# Machine-learning estimates for known or invented materials (not calculations)

[ML-r2SCAN with HSE06's shift] a-Hf0.95Zr0.05OxNy (N/(N+O) = 0.46) (remark: a learned potential made the glass; this method failed a lab check): estimated optical band gap Eg from the Tauc plot = 3.25 eV